| Compound | Space group | Case | Functional | Remark | Result |
|---|---|---|---|---|---|
| Y3Pd4Al4 | Immm | - | ML-DFT-r2SCAN | - | plasmonic quality factor −ε1/ε2 at 633 nm 0.4 |
| CsSn2Si | #166 | - | ML-DFT-r2SCAN | - | T_vis of a 10 nm film 31 % |
| Y4MgTi3 | #123 | - | ML-DFT-r2SCAN | - | dielectric loss factor ε″ at 633 nm wavelength 18 |
| CaHfNb2O8 | I-4m2 | - | ML-DFT-r2SCAN | - | phonon free energy Fph(600 K) -49 meV/atom |
| In4SrPd2Au | #166 | - | ML-DFT-r2SCAN | - | electrical resistivity times electron mean free path (ρ·λ) for transport along the best axis 12 ×10⁻¹⁶ Ω m² |
| Ba5Lu4Au4 | #55 | - | ML-DFT-r2SCAN | - | DOS(EF) 0.9 per eV per atom |
| Pb16Mo15O44(SO4) | #2 | - | ML-r2SCAN+U | - | max. atomic moment 1.3 μ_B |
| Mg2MnAsS4 | Pmn21 | (010) surface | ML-DFT-r2SCAN | - | mean tensile surface stress (τ11 + τ22)/2 0.3 N/m |
| Zr3WIr5 | #148 | - | ML-DFT-r2SCAN | - | net spin moment 0.00 μB per atom |
| AlNbO3 | #61 | - | ML-r2SCAN+rVV10 | - | net spin moment 0.00 μB per atom |
| CaCu2(SmO3)2 | #121 | - | ML-r2SCAN+U | 4f moments left out | energetic preference for ferromagnetism over the lowest-lying alternative ordering -118 meV per magnetic atom |
| Si3H10BF4N | #11 | - | ML-r2SCAN+rVV10 shifted to the HSE06 gap | - | optical absorption edge at 1 μm⁻¹ (direct transitions only) 7.7 eV |